Neural-network predictions (not first-principles results)

Calculations on the (100) surface plane of NaLiRh₅CuAu₄In₂₀ (space group Cm, #8) with ML-RPBE yield an adsorption energy of N by RPBE of 0.9 eV.